Output of a DFT surrogate for materials that may not exist:

Crystal	Theory	Remark	Hole barrier from the first layer into the second [eV]
SrZr0.5Ti0.5O3/PbZrO3 on NdScO3(001)	an ML model of a dielectric-dependent hybrid+SOC	this method failed a lab check	-1.03